VMnCo₄Ge₂ (Amm2); ML-r2SCAN; bulk modulus K 188 GPa